Estimates only: a machine-learned model predicted what each named method would give, and no value below is a calculation or measurement. Some random noise has been added.

For a system consisting of an interstitial Cu atom trapped by the vacancy-centred BeV cluster in silicon, the estimated HSE06 sequential binding energy (energy with which the preformed neutral cluster holds one further neutral interstitial) is 3.2 eV.
Modelling a single Mg atom replacing Si and Ga on the Si sublattice in adjacent positions in the Si (Fd-3m) lattice with estimated HSE06, one finds that the defect binding energy (pair and separate parts all uncharged, positive means bound) is 0.86 eV.
Next is the W_i defect with a single S atom replacing Si as its nearest neighbour in silicon, where estimated HSE06 puts the neutral complex binding energy at about 0.9 eV.
Property: defect-pair binding energy (all species neutral, positive for attraction); system: a pair of adjacent defects in SiGe (F-43m) comprising Mn at an interstitial site and one Pt atom in place of a host Ge atom; estimated HSE06 value: about 2.0 eV.
Going by estimated HSE06, the pair binding energy (energy of the isolated neutral defects minus that of the neutral pair) for one Na atom in place of a host Si atom directly beside Ru at an interstitial site in silicon should be 2.7 eV.
With estimated HSE06, the association energy (energy released on pairing, with all species neutral) for substitutional Cu on the Ge site with one Mg atom in place of a host Si atom as its nearest neighbour in SiGe, ordered as zinc blende (the real alloy is random) is about 1.46 eV.
For a complex of a single H atom replacing Ge and the Li interstitial at nearest-neighbour separation in germanium, the pair stabilization energy (energy saved by combining two neutral defects into a neutral complex) expected from estimated HSE06 is 1.3 eV.
With the estimated HSE06 functional, the pair binding energy (energy of the isolated neutral defects minus that of the neutral pair) for a defect pair in SiGe (F-43m) with a single Co atom replacing Ge next to substitutional W on the Ge site works out to 0.2 eV.
Note that the estimated HSE06 binding energy for the Ba-on-Si substitution and one Ba atom in place of a host Si atom in adjacent positions in the silicon lattice (remark: all defects neutral) is 2.40 eV.
In the case of a single Cr interstitial held at a dopant-vacancy complex of composition SeV in Si (Fd-3m), the interstitial trapping energy (energy before capture minus energy after, neutral charge states throughout) from estimated HSE06 is 2.7 eV.
With the estimated HSE06 functional, the pairwise binding energy for the Si monovacancy and Na at a site normally held by Si in adjacent positions in the SiGe, ordered as zinc blende (the real alloy is random) lattice (remark: all defects neutral) works out to 2.6 eV.
Our estimated HSE06 estimate of the neutral-interstitial binding energy for the defect in Si made by adding an extra Al atom between lattice sites to a dopant-vacancy complex of composition ZnV is 4.7 eV.
The estimated HSE06 prediction for the binding energy (separated minus paired, all defects neutral) of Ge with an extra W atom between lattice sites sitting right next to an interstitial W atom is about 2.0 eV.
